1. orthorhombic Ba2ZnSb2 (100) (space group Ibam, #72): ML-r2SCAN+rVV10 surface energy γ 0.54 J m-2
2. tetragonal Ti4CoAg (100) (space group P4/mmm, #123): ML-r²SCAN surface energy γ 2.18 J m-2
3. monoclinic Rh8ZnSi3 (021) (space group Pm, #6): ML-r²SCAN surface energy γ 2.06 J m-2
4. YLuO3 (space group P63cm), (21-30) surface: ML-r²SCAN surface energy γ 1.23 J m-2